# Machine-learning estimates for real and hypothetical materials (not first-principles results)

With ML-r2SCAN, we obtain for largely disordered LuTi on an a-ZrO₂ substrate (remark: a learned potential made the glass) a work of separation with slabs frozen at the interface geometry of 5.2 J/m2. Calculations on Ta₃Pb on an a-SiO₂ substrate with ML-r2SCAN (remark: a learned potential made the glass) yield a work of separation with slabs frozen at the interface geometry of 0.4 J/m2. Calculations on crystalline IrPt on an a-Al₂O₃ substrate with ML-r2SCAN (remark: a learned potential made the glass) yield a work of separation with slabs frozen at the interface geometry of 1.2 J/m2. Calculations on crystalline Zr₃TaN₄ on an a-HfO₂ substrate, with 2 interfacial O atoms per nm² with ML-r2SCAN (remark: a learned potential made the glass) yield a work of separation with slabs frozen at the interface geometry of 3.9 J/m2. Calculations on largely disordered IrCo on an a-HfSiO₄ substrate, with 4.5 interfacial O atoms per nm² with ML-r2SCAN (remark: a learned potential made the glass) yield a work of separation with slabs frozen at the interface geometry of 1.2 J/m2. Calculations on largely disordered Re₃Nb on an a-HfSiO₄ substrate with ML-r2SCAN (remark: a learned potential made the glass) yield a work of separation with slabs frozen at the interface geometry of 2.3 J/m2. Calculations on Al3Sn on amorphous SiO2 with ML-r2SCAN (remark: a learned potential made the glass) yield a work of separation with slabs frozen at the interface geometry of 0.5 J/m2. Calculations on Pd3Be on amorphous Al2O3 with 2 O/nm² between them with ML-r2SCAN (remark: a learned potential made the glass) yield a work of separation with slabs frozen at the interface geometry of 2.1 J/m2.